| compound | symmetry | system | functional | remark | result |
|---|---|---|---|---|---|
| orthorhombic TaMn₁₀VSi₄ | Cmm2, #35 | - | ML-r2SCAN meta-GGA | - | universal anisotropy index 0.213 |
| rhombohedral ordered Nd₂Zr₁.₅Ti₀.₅O₇ | R-3m, #166 | - | ML-r2SCAN meta-GGA | - | vibrational free energy (200 K) 46.5 meV/atom |
| Zr2SbAs | R-3m | - | ML-r2SCAN+rVV10 | - | elastic constant (C33) 169 GPa |
| monoclinic Ca₈Rh₂Sn | C2/m, #12 | - | ML-r2SCAN meta-GGA | - | lowest plasma frequency 1.92 eV |
| tetragonal Ba₂NiZn₃Ge₄ | P-4m2, #115 | - | ML-r2SCAN meta-GGA | - | states at Fermi level 0.416 per eV per atom |
| orthorhombic TiWRhPt | Pmmm, #47 | - | ML-r2SCAN meta-GGA | - | interband ε2 (1.25 eV) 28.8 |
| orthorhombic HfGeTe₄ | Cmc2₁, #36 | - | ML-r2SCAN+rVV10 | - | highest phonon frequency 229 cm-1 |
| triclinic C₁₁H₁₀MoNO₄Ir | P-1, #2 | - | ML-r2SCAN+rVV10 | - | distance to the next conduction band 0.05 eV |
| monoclinic LaV₃O₉ | P2₁/m, #11 | silicon replacing vanadium | ML-r2SCAN with HSE06 band edges | further charges may be stable | transition level below conduction band (+1/0) 3.25 eV |
| monoclinic La₃Hf₂MnN₆ | C2/m, #12 | - | ML-r2SCAN meta-GGA | - | Young's modulus 267 GPa |
| Co2(OH)3F | C2/m | - | ML-HSE06 hybrid DFT | - | reflectance below the gap 0.0641 |
| La2Pt6GaP | R-3m | - | ML-r2SCAN meta-GGA | - | interband ε2 (0.5 eV) 54 |
| orthorhombic aluminum niobate | P2₁2₁2, #18 | - | ML-r2SCAN shifted to the HSE06 gap | - | onset of direct absorption at 10 per μm 4.99 eV |
| Cs2Mg(SeO3)2 | R-3m | - | ML-r2SCAN meta-GGA | - | hole density of states mass 14.4 m_e |
| monoclinic C₁₀H₂₂I₄N₂Ga | P2₁/c, #14 | - | ML-r2SCAN+rVV10 | - | hole density of states mass 6.2 m_e |
| K3CaBr5 | I4/mcm | - | ML-r2SCAN+U+rVV10 | - | volume 33.1 Å³ per atom |